Surrogate-model predictions

| Compound | Method | Remark | Result |
|---|---|---|---|
| rhombohedral CsICl2 (11-20) on top of trigonal Ge2As2Te5 (0001) | estimated r2SCAN+rVV10 | - | interface separation energy 0.23 J/m^2 |
| MgO (110)/Ir (111) interface | estimated r2SCAN+rVV10 | this method failed a lab check: a work of adhesion's change between two substrates | work of interfacial separation per unit area 2.16 J/m^2 |
| tetragonal Mo2N (100) on top of cubic NiSi2 (110) | estimated r2SCAN+rVV10 | - | interface separation energy 2.93 J/m^2 |
| P-6m2 NbN(10-10) on Fm-3m RbBr(100) | estimated r2SCAN+rVV10 | this method failed a lab check: work of separation | interface separation energy 0.35 J/m^2 |
| rhombohedral Ga2O3 (0001) on top of rhombohedral Ba3As2O8 (0001) | estimated r2SCAN+rVV10 | - | interface separation energy 1.32 J/m^2 |
| W-terminated W2B (001)/Ni (111) interface | estimated r2SCAN+rVV10 | this method has passed no lab check, and failed one on pairs that react | work of interfacial separation per unit area 5.45 J/m^2 |
| cubic Ag (111) on top of tetragonal CuAlSe2 (101) | estimated r2SCAN+rVV10 | this method failed a lab check: work of separation | interface separation energy 0.9 J/m^2 |
| hexagonal Ti (10-10) on top of orthorhombic RuB2 (001) | estimated r2SCAN+rVV10 | - | interface separation energy 6.5 J/m^2 |
| trigonal Ta2C (0001) on top of cubic TiC (100) | estimated r2SCAN+rVV10 | - | interface separation energy 4.41 J/m^2 |
| hexagonal WC (10-10) on top of tetragonal MnF2 (100) | estimated r2SCAN+rVV10 | this method failed a lab check: work of separation | interface separation energy 0.63 J/m^2 |
| hexagonal Ru (10-10) on top of cubic Co (110) | estimated r2SCAN+rVV10 | - | interface separation energy 4.27 J/m^2 |
| Pm-3m FeNi3(111) on Pnnm Pd2B(101) | estimated r2SCAN+rVV10 | - | interface separation energy 3.79 J/m^2 |
| Pm-3m AuZn(111) on Pm-3m Ti3InN(111) | estimated r2SCAN+rVV10 | - | interface separation energy 2.87 J/m^2 |
| cubic Ir (111) on top of cubic SrPd2 (111) | estimated r2SCAN+rVV10 | - | interface separation energy 3 J/m^2 |
| P6/mmm NbB2(10-11) on F-43m ZnTe(110) | estimated r2SCAN+rVV10 | this method failed a lab check: work of separation | interface separation energy 0.91 J/m^2 |
| tetragonal ZrSiS (001) on top of monoclinic TaON (100) | estimated r2SCAN+rVV10 | this method failed a lab check: work of separation | interface separation energy 1.34 J/m^2 |
| CaMoO4 (001)/Cu3Au (111) interface | estimated r2SCAN+rVV10 | this method failed a lab check: a work of adhesion's change between two substrates | work of interfacial separation per unit area 0.51 J/m^2 |
| Fm-3m Ca(111) on C2/m Nb2Se(001) | estimated r2SCAN+rVV10 | - | interface separation energy 1.35 J/m^2 |
| cubic Pd16S7 (110) on top of orthorhombic ZrGe (010) | estimated r2SCAN+rVV10 | - | interface separation energy 3.3 J/m^2 |
| orthorhombic SrSn (010) on top of rhombohedral As (0001) | estimated r2SCAN+rVV10 | - | interface separation energy 0.77 J/m^2 |
| tetragonal Gd2BiO2 (001) on top of monoclinic HfTe3 (001) | estimated r2SCAN+rVV10 | - | interface separation energy 2.16 J/m^2 |
| hexagonal WN (0001) on top of cubic CuAu3 (111) | estimated r2SCAN+rVV10 | - | interface separation energy 4.35 J/m^2 |
| hexagonal Ti3SiC2 (0001) on top of monoclinic In2Si2O7 (110) | estimated r2SCAN+rVV10 | this method failed a lab check: work of separation | interface separation energy 3.66 J/m^2 |
| hexagonal RhTe (10-10) on top of hexagonal InN (11-20) | estimated r2SCAN+rVV10 | this method failed a lab check: work of separation | interface separation energy 0.73 J/m^2 |
| rhombohedral GaF3 (10-14) on top of cubic NiO (100) | estimated r2SCAN+rVV10 | - | interface separation energy 0.93 J/m^2 |
| P42/mnm MgF2(100) on P42/mnm SnO2(100) | estimated r2SCAN+rVV10 | - | interface separation energy 0.75 J/m^2 |
| cubic PtP2 (110) on top of tetragonal InGaP2 (100) [zincblende (110)] | estimated r2SCAN+rVV10 | - | interface separation energy 1.95 J/m^2 |
| tetragonal Ta5Si3 (110) on top of triclinic Mg2V2O7 (001) | estimated r2SCAN+rVV10 | this method failed a lab check: work of separation | interface separation energy 2.12 J/m^2 |
| P6/mmm SrPd5(10-10) on Pbcn Mo2C(010) | estimated r2SCAN+rVV10 | - | interface separation energy 3.99 J/m^2 |
| cubic TmIn3 (110) on top of hexagonal AuSn (10-11) | estimated r2SCAN+rVV10 | - | interface separation energy 2.07 J/m^2 |
| hexagonal Os (0001) on top of hexagonal V2AlC (10-10) | estimated r2SCAN+rVV10 | - | interface separation energy 3 J/m^2 |
| tetragonal Hf3Si2 (100) on top of tetragonal CuAlTe2 (110) | estimated r2SCAN+rVV10 | this method failed a lab check: work of separation | interface separation energy 1.95 J/m^2 |